- Ba12Ga6Te14Se7 (space group P31), Ba vacancy, in the growth that favours it most: ML-r2SCAN with HSE06 band edges (remark: further charges may be stable) formation energy with the Fermi level at midgap 0.9 eV
- amorphous SiO2/HfO2 stack with an oxide layer whose cations are 75% platinum and 25% germanium: ML-DFT-r2SCAN (remark: a learned potential made the glass; this method failed a lab check; the HfO2 is largely crystalline) ΔVT -0.37 V
- interface between AlRh and ZrO2: ML-DFT-r2SCAN (remark: a learned potential made the glass; this method failed a lab check) Φm,eff 4.1 eV
- monoclinic Na3Ag(C2O4)2Br2·4H2O (space group No. 12): ML-DFT-r2SCAN estimated bandgap energy 2.2 eV
- Te-Ge-As-Sb glass (24 at.% Ge, 15 at.% As and 10 at.% Sb, balance Te): an ML model of a learned potential density 5.4 g/cm³
- triclinic CaYAlO4 (space group No. 2): ML-DFT-r2SCAN optical dielectric constant calculated with r2SCAN 3.3
- Fr6Sr2Cd3O8 (space group Pbcn): ML-DFT-r2SCAN static dielectric constant ε0 15
- monoclinic Y2Zr4O11 (space group No. 8), substitutional Cl on the O site (Cl_O): ML-DD-RSH-CAM (remark: further charges may be stable) (+/0) thermodynamic transition level above the valence band edge 5.7 eV
- tetragonal Sr4Ag2N (space group No. 139): ML-DFT-r2SCAN plasma energy 2.7 eV
- orthorhombic SnOS (space group No. 62), (1 0 1) surface: ML-r2SCAN+rVV10 surface energy σ 0.5 J/m²
- tantalum hafnium lutetium oxide glass (Ta0.46Hf0.31Lu0.23O2.115): ML-r2SCAN with HSE06's shift (remark: a learned potential made the glass; this method failed a lab check) estimated optical band gap (Tauc) 4.9 eV
- NbO/AlP(001) Schottky junction: ML-DFT-r2SCAN specific interface energy γi -0.7 J/m²
- Nb4Zn5 (space group I4/mmm): ML-DFT-r2SCAN bulk elastic modulus 140 GPa
- Fr2TiC18H18Cl6 (space group P-3m1): ML-r2SCAN+rVV10 estimated bandgap energy 0.5 eV
- trigonal RbNaPH (space group No. 156): ML-r2SCAN+rVV10 effective hole mass 1.9 m_e
- Ti2Mg5In (space group Amm2): ML-DFT-r2SCAN estimated bandgap energy 0.0 eV